These calculated values have been blurred a little, so none is exact.

The value we adopt for the approximate hybrid DFT (HSE06) binding energy (positive if they attract) (between neutral defects) of a Se–Al defect pair (Se_{Si}–Al_{Si}) in silicon-I is about 1.9 eV.
The short answer is that the approximate DFT (r2SCAN) segregation energy (from the interior of Ge) for the Ge/Si(110) heterojunction with Li incorporated interstitially at the interface (0.8×10¹⁴ cm⁻²) is about -0.01 eV.
Q: What is the approximate r2SCAN+rVV10 work of separation for the TiAl(101) (P4/mmm)/NiAl(110) (Pm-3m) interface? A: about 3.10 J/m².
For migration of the Cl_{O}–V_{O} pair in Ga2O3 (gallia) (C2/m, #12, β-phase, singly positive), the upper bound on the migration barrier (within the (0 0 1) plane) at the approximate DFT (r2SCAN) level of theory is about 4.51 eV.
For VS2/ML WS2 (remark: this method failed a lab check: a barrier's change between two contacts, against spectra), the approximate r2SCAN+rVV10 with HSE06 band edges hole barrier is 0.4 eV.
Density functional theory with approximate DFT (r2SCAN) puts the migration barrier (within the (1 0 0) plane) for S migration by the vacancy mechanism in HfO2 (P21/c, monoclinic, on O's site, paired with a vacancy of O, charge +2) at 2.6 eV.
As for Al replacing Ga or In at the interface of In0.5Ga0.5P grown on GaAs(001) (1.56×10¹⁴ cm⁻²), the segregation energy (from the interior of GaAs) with approximate DFT (r2SCAN) comes out at -0.17 eV.
With exchange and correlation described by approximate r2SCAN (Ansatz, on a learned potential's structure, coarse mesh), the segregation energy per defect for a Σ13(510) grain boundary in Rh with B in hole 3 and B for its tight atom is about -0.81 eV.
System: migration of the F_{O}–V_{O} pair in Al2O3 (aluminium oxide) (C2/m, #12, θ-phase, singly positive) (remark: At the highest saddle the closed shell isn't the lowest electronic state); functional: approximate DFT (r2SCAN); upper bound on the migration barrier (within the (2 0 1) plane): about 4.75 eV.
At the approximate r2SCAN (Ansatz, on VASP's structure, k points: 4) level, the segregation energy from the bulk for the C dopant occupying Si site 2 in layer 3 of an amorphous Ti0.62(Si,Ge)0.38 contact to Si0.5Ge0.5 (2 Ge and 2 Si nearest neighbors, sample 1) is about -0.45 eV.
The approximate hybrid DFT (HSE06) value of the segregation energy (from the interior of GaAs) for Bi in place of As at the interface of Al0.25Ga0.75As on GaAs(001) (1.56×10¹⁴ per cm²) is -0.1 eV.
Approximate DFT (r2SCAN) predicts the top of the highest hop in which the guest moves for migration of the Zr_{Cu}–V_{Cu} pair in Cu (copper) (Fm-3m, #225, fcc) to be 0.47 eV.
With approximate DFT (r2SCAN), the transition level above valence band (-1/-2) for a Sb-vacancy complex (V_{Si}–Sb_{Si}) in diamond cubic silicon (Fd-3m, #227) is about 0.7 eV.
Applied to P21/c HfO2(10-1) on R-3m MgCN2(01-12), approximate r2SCAN+rVV10 with HSE06 band edges gives the valence offset (film less substrate) as -0.5 eV.
Within approximate r2SCAN+rVV10 with HSE06 band edges, the conduction offset (film less substrate) for Cu2HgGeS4(110) (I-42m) grown on RbSmO2(10-14) (R-3m) (remark: 4f levels left out) comes to -2.8 eV.
If you need the binding energy (positive if they attract) (N_O(-1) + v_O(0) → N_O–v_O(-1)) for a vacancy–N defect pair (V_{O}–N_{O}) in HfSiO4 (hafnium orthosilicate) (I4_1/amd, #141), approximate PBE0 gives about 0.57 eV.
What does approximate DFT (r2SCAN) give for the migration barrier (within the (0 0 1) plane) of interstitial In (In_{i}) diffusion in SiC (silicon carbide) (P6_3mc, #186, 4H, singly positive)? 2.70 eV.
With the approximate DFT (r2SCAN) functional, the segregation energy (from the interior of Si) for Te replacing Ge or Si at the interface between Ge and the Si(001) substrate (0.84×10¹⁴ cm⁻²) works out to about -0.01 eV.
